Estimated by a model fitted to DFT

crystal  functional  remark  ideal work of separation [J m⁻²]
CoGa(111) covered by YPt3(100)  surrogate r2SCAN+rVV10  -  4.1
BAs(111)A covered by NbAs2(10-1)  surrogate r2SCAN+rVV10  this method failed a lab check: work of separation  1.5